Estimates for ideal, clean interfaces

Task: estimate the estimated r²SCAN+rVV10 result for a film of LaSF(001) on Ca<sub>4</sub>Sb<sub>2</sub>O(001).
Answer: work of separation (WoS) 0.5 J m-2